Estimates, from a fitted model

# ML-estimated band gap [electronvolts]; ML-estimated thermal conductivity [W/(m K)]; ML-estimated Debye temperature Θ_D [kelvin]; ML-estimated polycrystalline shear modulus [GPa]; ML-estimated linear coefficient of thermal expansion [10⁻⁶ K⁻¹]
Eu1.88Tb0.12Pb2O7: 2.4 2.11 350 66 8.2
Ga4Ti(SeO)4: 1.3 1.96 284 25.5 9.9
Tb3SiSe6Cl: 2.1 0.77 229 26.9 12.6
RbSnSbO5 (space group P21/c): 3.4 3.01 384 51 8.8
AgSr2AlO4: 3.0 2.13 388 49.0 10.4
FeGa2.78Al0.22: 0.40 5.5 400 69 13.7
InAs0.49P0.51 (space group P63mc): 0.9 14.2 265 30.5 5.1
orthorhombic Yb1.92Lu0.08Cu2O5 (space group Pna2_1): 2.6 3.36 368 49.7 6.8
KVPbO4: 3.1 1.37 243 17.2 22.3
Ag1.9475K0.1025Mn0.98Ge0.99Se4: 1.5 0.459 177 14.0 8.6
Sr3Bi2TeO9: 2.6 1.05 330 46.3 11.5
Ce0.98Sm0.02O2: 3.2 10.3 453 82 11.5
Si0.98Sn0.02As: 1.5 16.6 278 23.1 11.4
Ge0.05Sn0.95S: 1.1 1.12 222 19.8 14.8
Rb2Se4SnZn: 2.2 0.80 167 11.6 27.8
KGaTe2: 1.6 1.27 164 11.9 27.5
Tm1.9Bi0.1Ir2O7: 0.25 3.47 356 73 6.9
orthorhombic GeAlBO4 (space group Pnma): 4.4 3.88 577 64 8.2
CdIn(PO4)2: 4.4 3.53 432 44.7 7.7
MgW6O13: 1.0 6.5 438 90 5.1
Sr4LuTa5O18: 4.1 1.31 399 74 9.0
Hf0.4Zr0.6Se2: 1.1 4.09 206 23.2 13.2
Ga1.5Cu0.77S2.23: 2.4 3.69 338 33.5 8.6
triclinic Yb2Ge5O13 (space group P-1): 4.1 4.96 427 54 5.8